## amorphous 77SiO2-23TiO2 (mol%)
an ML model of a learned potential results
mass density: 2.41 g/cm³

## amorphous As36P19S45
an ML model of a learned potential results
mass density: 3.09 g/cm³

## amorphous Si44Y35Al12Ti9 oxynitride with 16% N
an ML model of a learned potential results
mass density: 3.69 g/cm³

## amorphous Sb22Si14Te64
an ML model of a learned potential results
mass density: 5.25 g/cm³

## amorphous Ge32Si7S36Te25
an ML model of a learned potential results
mass density: 3.81 g/cm³

## amorphous Si18Te9S73
an ML model of a learned potential results
mass density: 2.19 g/cm³

## amorphous 74SiO2-26TiO2 (mol%)
an ML model of a learned potential results
mass density: 2.46 g/cm³

## amorphous 41.8Ta2O5-58.2MgO (mol%)
an ML model of a learned potential results
mass density: 6.07 g/cm³

## amorphous 54Al2O3-23Sc2O3-12.4TiO2-10.6SiO2 (mol%)
an ML model of a learned potential results
mass density: 3.17 g/cm³

## amorphous 77.3SiO2-22.7Sc2O3 (mol%)
an ML model of a learned potential results
mass density: 2.69 g/cm³

## amorphous Ge44Ga8Si2Te36Se10
an ML model of a learned potential results
mass density: 5.11 g/cm³

## amorphous Sb46Sr33Sc21 oxynitride with 25% N
an ML model of a learned potential results
mass density: 4.57 g/cm³

## amorphous Sb27Se52Te21
an ML model of a learned potential results
mass density: 5.32 g/cm³

## amorphous Ge26Si15Ga59
an ML model of a learned potential results
mass density: 4.64 g/cm³

## amorphous La44As36Sc20 oxide
an ML model of a learned potential results
mass density: 5.05 g/cm³

## amorphous 57.3GeO2-15.9La2O3-20.7MgO-6.1Al2O3 (mol%)
an ML model of a learned potential results
mass density: 4.39 g/cm³

## amorphous Si51Ta43Y6 oxide
an ML model of a learned potential results
mass density: 4.46 g/cm³

## amorphous 51.4SiO2-36.9MgO-7.8La2O3-3.9Al2O3 (mol%)
an ML model of a learned potential results
mass density: 3.27 g/cm³

## amorphous Ge70Ta23Y7 oxynitride with 39% N
an ML model of a learned potential results
mass density: 5.17 g/cm³

## amorphous Ga10Si7Se55Te28
an ML model of a learned potential results
mass density: 4.57 g/cm³

## amorphous 52SiO2-40MgO-8ZnO (mol%)
an ML model of a learned potential results
mass density: 2.65 g/cm³

## amorphous Sb20As19Te55Se6
an ML model of a learned potential results
mass density: 5.71 g/cm³

## amorphous Al0.55Si0.45O1.599N0.084
an ML model of a learned potential results
mass density: 2.60 g/cm³

## amorphous 50.9SrO-33.5SiO2-15.6Sc2O3 (mol%)
an ML model of a learned potential results
mass density: 3.78 g/cm³

## amorphous Mg0.44Si0.39Ti0.17O1.077N0.322
an ML model of a learned potential results
mass density: 3.00 g/cm³

## amorphous 59.5La2O3-34.7SiO2-5.8Al2O3 (mol%)
an ML model of a learned potential results
mass density: 5.39 g/cm³

## amorphous 55Al2O3-45La2O3 (mol%)
an ML model of a learned potential results
mass density: 4.65 g/cm³

## amorphous 37.7Al2O3-26.2Ta2O5-36.1SiO2 (mol%)
an ML model of a learned potential results
mass density: 4.33 g/cm³

## amorphous 52.7La2O3-47.3SiO2 (mol%)
an ML model of a learned potential results
mass density: 5.30 g/cm³

## amorphous Al0.59Mg0.41O0.716N0.386
an ML model of a learned potential results
mass density: 2.90 g/cm³

## amorphous Si0.67Sc0.33O1.598N0.158
an ML model of a learned potential results
mass density: 2.74 g/cm³

## amorphous Si0.68Sr0.22Ti0.1O1.339N0.294
an ML model of a learned potential results
mass density: 3.05 g/cm³